The following values are all machine-learning estimates of the named functional's results, rather than calculations or measurements. Some random noise has been added.

For a system consisting of a pair of adjacent defects in germanium comprising a single C interstitial and an interstitial Ti atom, the ML-estimated HSE06 binding energy (neutral pair relative to its separate neutral parts, positive if bound) is about 2.2 eV.
Modelling Ag(111) on N-ended Ta2N(-12-11) (ε-Fe2N structure) with Cr at an areal density of 8.8 nm^-2 where the two meet (remark: this method has passed no lab check, and failed one on pairs that react) with ML-estimated r2SCAN+rVV10, one finds that the work of separation (relaxed, with the impurity staying on whichever surface gives the lower energy) is 2.8 J/m2.
This section concerns the TiN(001)/V2C(110) (ζ-Fe2N structure) interface with Ti at a dose of 4.6e14 cm^-2 (remark: this method has passed no lab check, and failed one on pairs that react), whose relaxed film-substrate work of separation in ML-estimated r2SCAN+rVV10 is 3.0 J/m².
Q: What is the ML-estimated r2SCAN relaxed work of adhesion for an interface holding C at 2.8 atoms per nm² between Sn(100) and MnP-type PtSi(210) (remark: not checked against measurements)? A: about 1.4 J/m2.
For the Mo-on-Hf substitution in the first coordination shell of interstitial Ag in polar orthorhombic HfO2 (remark: all defects neutral), ML-estimated HSE06 gives the binding energy as 4.61 eV.
Q: What is the ML-estimated r2SCAN+rVV10 impurity-modified work of separation for an overlayer of Ca(111) on B-ended W2B(001) (CuAl2 structure) with an amount of O equivalent to 1.56 ML at the buried interface (remark: this method has passed no lab check, and failed one on pairs that react)? A: 0.32 J/m2.
What does ML-estimated r2SCAN+rVV10 give for the film-substrate work of separation (including relaxation, with the impurity remaining on the surface where it is more stable) of a layer of Ta(110) on a substrate of rock salt-type TiN(001) with Mg at 1/2 monolayer coverage sandwiched between them (remark: this method has passed no lab check, and failed one on pairs that react)? 1.7 J/m².
Estimated relaxed separation work (lower of the values for leaving the impurity on the film or on the substrate) for a film of Re(0001) on X1 oxyorthosilicate-type La2SiO5(-101) with O at 3/4 monolayer coverage at the interface (remark: this method failed a lab check: a work of adhesion's change between two substrates) (ML-estimated r2SCAN+rVV10): 0.39 J/m².
For the first-neighbour pair formed by a single B atom replacing Sc and Co substituting for Sc in bixbyite Sc2O3, the binding energy (drop in energy from two distant neutral defects to one neutral pair) at the ML-estimated HSE06 level of theory is 0.3 eV.
The ML-estimated HSE06 result for the binding energy (energy released when two neutral defects form a neutral pair) of α-quartz SiO2 with the Bi-on-O substitution sitting right next to the N-on-O substitution is 2.2 eV.
Note that the ML-estimated r2SCAN+rVV10 work of separation (relaxed, with the impurity staying on whichever surface gives the lower energy) for an overlayer of Ni(001) on LiGaO2(010) (β-NaFeO2 structure) with N at a dose of 5.6e14 cm^-2 at the buried interface (remark: this method failed a lab check: a work of adhesion's change between two substrates) is 0.9 J/m².
The ML-estimated r2SCAN result for the interfacial dopant segregation energy of the Al_Ge substitutional defect at the Ta/Ge(111) interface (remark: an idealized interface) is 0.1 eV.
